LaMoS4 [C2/c] was studied in ML-HSE06 hybrid DFT, where its estimated band gap equals 0.69 eV.
Within ML-HSE06 hybrid DFT, As2InKNa2 [Ibam] is found to have an estimated band gap of 1.13 eV.
Within ML-GW (G0W0 from r²SCAN), Mg3Be13Zn16Se2S30 [Cmcm] is found to have an estimated band gap of 4.68 eV.
Bi2O7S2 [C2/m] was studied in ML-HSE06 hybrid DFT, where its estimated band gap equals 3.41 eV.